Sr3GeO (space group Pnma), Sr vacancy (Va(Sr)) diffusion, ion charge: 2, path: the easiest by ML-r2SCAN+rVV10 on a learned potential's paths → activation energy for migration 0.54 eV